Estimated by a model fitted to DFT

{"formula": "P63/mmc K3As(10-10) on Cm ScAl3N4(010) [wurtzite (11-20)]", "xc": "ML-predicted r2SCAN+rVV10", "work per unit area to separate the interface into two free surfaces [J/m2]": 0.77}
{"formula": "Pm3̄m SmRh(100)/P1̄ HfZrO₄(101) [baddeleyite (-101)] junction", "xc": "ML-predicted r2SCAN+rVV10", "remark": "this method failed a lab check: work of separation", "work per unit area to separate the interface into two free surfaces [J/m2]": 2.26}
{"formula": "I41md TaP(001) on Pm-3m SrHg(100)", "xc": "ML-predicted r2SCAN+rVV10", "work per unit area to separate the interface into two free surfaces [J/m2]": 2.7}
{"formula": "P21/c MoO2(10-1) on R-3m Bi4Se3(0001)", "xc": "ML-predicted r2SCAN+rVV10", "work per unit area to separate the interface into two free surfaces [J/m2]": 0.41}
{"formula": "Pnma TiSi(110)/Pnma Co₂Si(001) junction", "xc": "ML-predicted r2SCAN+rVV10", "work per unit area to separate the interface into two free surfaces [J/m2]": 4.22}
{"formula": "Fd-3m Ge(111) on R-3m UO2F2(0001)", "xc": "ML-predicted r2SCAN+rVV10", "work per unit area to separate the interface into two free surfaces [J/m2]": 0.96}
{"formula": "P21/m HfTe3(001) on Pm-3m Ti3AlN(100)", "xc": "ML-predicted r2SCAN+rVV10", "work per unit area to separate the interface into two free surfaces [J/m2]": 1.5}
{"formula": "Cu3Au(111) on Sc2Si2O7(110) (thortveitite structure)", "xc": "ML-predicted r2SCAN+rVV10", "remark": "this method failed a lab check: a work of adhesion's change between two substrates", "reversible work per unit area to separate the interface into two free surfaces [J/m2]": 0.79}
{"formula": "P63/mmc LiO(11-20) on R-3m RbHoSe2(0001)", "xc": "ML-predicted r2SCAN+rVV10", "work per unit area to separate the interface into two free surfaces [J/m2]": 0.46}
{"formula": "Be(0001) on PdSi(011) (MnP structure)", "xc": "ML-predicted r2SCAN+rVV10", "remark": "this method has passed no lab check, and failed one on pairs that react", "reversible work per unit area to separate the interface into two free surfaces [J/m2]": 2.24}
{"formula": "P6̄m2 WN(0001)/Pm3̄n W(110) junction", "xc": "ML-predicted r2SCAN+rVV10", "work per unit area to separate the interface into two free surfaces [J/m2]": 6.66}
{"formula": "Fm3̄m LiCl(100)/I4̄ ZnGa₂Se₄(001) junction", "xc": "ML-predicted r2SCAN+rVV10", "work per unit area to separate the interface into two free surfaces [J/m2]": 0.42}